About these data: all values are estimated by a machine-learned model of the named method and are neither calculated nor measured. Some random noise has been added.

Estimated dopant segregation energy (best interface site relative to the semiconductor interior, negative if the interface is preferred) for indium occupying one Si site at the buried interface of V₃Ge (relaxed from COD 1538974)-covered Si (111) (remark: an idealized interface) (ML-predicted r²SCAN): about -1.6 eV.
Going by ML-predicted r²SCAN, the segregation energy (final minus initial energy as the dopant leaves the semiconductor interior for the best interface site) for interstitial lithium where ZrW₂ meets Si (111) (remark: an idealized interface) should be 0.0 eV.
With exchange and correlation described by ML-predicted r²SCAN, the interfacial dopant segregation energy for the Te_Si substitutional defect at an interface site in the Re/Si (111) stack (remark: an idealized interface) is -1.2 eV.
For the best-site segregation energy (interface minus semiconductor interior) of the Zr₅Te₄/Si (001) interface with an interstitial zirconium atom (remark: an idealized interface), ML-predicted r²SCAN yields about -2.2 eV.
As for substitutional aluminum at the interface that Si (001) forms with Nb (remark: an idealized interface), the segregation energy (best interface site versus semiconductor bulk, negative values favour pile-up) with ML-predicted r²SCAN comes out at -1.2 eV.
The ML-predicted r²SCAN functional places the dopant segregation energy (positive if the dopant prefers the semiconductor interior to every interface site) for one iron atom in an interstitial position at the interface that Si (001) forms with Hf₂Pd (remark: an idealized interface) at -3.0 eV.
The ML-predicted r²SCAN interface segregation energy (referenced to the dopant inside the semiconductor, negative if the best interface site attracts it) for substitutional beryllium on the Si site sitting between the Mo₂C (ζ-Fe2N type) film and the SiGe (001) surface (remark: an idealized interface) is -1.5 eV.
[ML-predicted r²SCAN] The solute segregation energy (energy with the dopant at its preferred interface site less that with it in the semiconductor) for one nitrogen atom in an interstitial position sitting between the TiN film and the Si (001) surface (remark: an idealized interface) is about -2.5 eV.
Within ML-predicted r²SCAN, the dopant segregation energy for sulfur at an interstitial site at the interface of Si (110) with an overlayer of Er (remark: an idealized interface) comes to about -3.8 eV.
Going by ML-predicted r²SCAN, the segregation energy (negative when the best interface site is more stable than a site inside the semiconductor) for arsenic at a site normally held by Si at the boundary between Si (111) and a film of WGe₂ (remark: an idealized interface) should be about -0.9 eV.
The ML-predicted r²SCAN value of the segregation energy (dopant energy at the best interface site minus that inside the semiconductor) for a single titanium interstitial at the SiGe (110) face beneath a layer of ScNi₅ (remark: an idealized interface) is about -2.58 eV.
Here the segregation energy (best interface site versus semiconductor bulk, negative values favour pile-up) for an interface between AuZn and Si (110) containing an extra sulfur atom between lattice sites (remark: an idealized interface) is given by ML-predicted r²SCAN as -1.4 eV.
Here the interfacial segregation energy (energy at the preferred interface site, taking the semiconductor interior as zero) for Nb (bcc) on SiGe (110) with the N_Si substitutional defect at the interface (remark: an idealized interface) is given by ML-predicted r²SCAN as about -2.8 eV.
The entry for a single niobium interstitial in the interfacial region of GdSi₂ (ThSi2 type)/Ge (111) (remark: an idealized interface) records the ML-predicted r²SCAN interface segregation energy as about -2.64 eV.
The ML-predicted r²SCAN number for the best-site segregation energy (interface minus semiconductor interior) of Li on Si (111) with bismuth at a site normally held by Si at the interface (remark: an idealized interface) is -1.9 eV.
Turning to interstitial palladium where Pd₂Si meets Ge (111) (remark: an idealized interface), the ML-predicted r²SCAN interface segregation energy amounts to -2.1 eV.
The segregation energy per dopant atom that ML-predicted r²SCAN assigns to antimony occupying one Si site at the plane of contact between LaB₆ (relaxed from COD 2104747) and Si (001) (remark: an idealized interface) is about -1.52 eV.
